Surrogate-model predictions

At the estimated r2SCAN+rVV10 level, Pm-3m HfRu(100) on Im-3m Mo(100) shows a work per unit area to separate the interface into two free surfaces of 6.84 J m-2.
According to estimated r2SCAN+rVV10, VB2(10-12) (P6/mmm) deposited on Zn2SnO4(010) (Imma) [spinel (110)] (remark: this method failed a lab check: work of separation) has a work per unit area to separate the interface into two free surfaces of 3.44 J m-2.
At the estimated r2SCAN+rVV10 level, YGe(010) (Cmcm) deposited on Co2MnAl(110) (Fm-3m) shows a work per unit area to separate the interface into two free surfaces of 2.9 J m-2.
According to estimated r2SCAN+rVV10, a La(001)/YF3(111) stack (remark: this method failed a lab check: a work of adhesion's change between two substrates) has a reversible work per unit area to separate the interface into two free surfaces of 0.9 J m-2.
According to estimated r2SCAN+rVV10, Al(110) (Fm-3m) deposited on Mg2Sn(111) (Fm-3m) (remark: this method failed a lab check: work of separation) has a work per unit area to separate the interface into two free surfaces of 1.07 J m-2.
According to estimated r2SCAN+rVV10, Au(100) (Fm-3m) deposited on Rh(111) (Fm-3m) has a work per unit area to separate the interface into two free surfaces of 3.18 J m-2.
At the estimated r2SCAN+rVV10 level, Pb(100) (Fm-3m) deposited on Bi2O3(10-1) (P2_1/c) (remark: this method failed a lab check: work of separation) shows a work per unit area to separate the interface into two free surfaces of 0.38 J m-2.
According to estimated r2SCAN+rVV10, TaP(001) (I4_1md) deposited on SiO2(001) (I-42d) (remark: this method failed a lab check: work of separation) has a work per unit area to separate the interface into two free surfaces of 3.19 J m-2.
At the estimated r2SCAN+rVV10 level, Fm-3m HoN(100) on P42/mmc PtS(101) shows a work per unit area to separate the interface into two free surfaces of 1.81 J m-2.
According to estimated r2SCAN+rVV10, P6/mmm ScB2(10-11) on P63/mmc WS2(0001) (remark: this method failed a lab check: work of separation) has a work per unit area to separate the interface into two free surfaces of 0.75 J m-2.
According to estimated r2SCAN+rVV10, Rh(111) on Ru-ended RuSi(111) (caesium chloride structure) (remark: this method has passed no lab check, and failed one on pairs that react) has a reversible work per unit area to separate the interface into two free surfaces of 4.02 J m-2.
According to estimated r2SCAN+rVV10, SrTiO3(110) (Pm-3m) deposited on ZnTe(110) (F-43m) has a work per unit area to separate the interface into two free surfaces of 0.41 J m-2.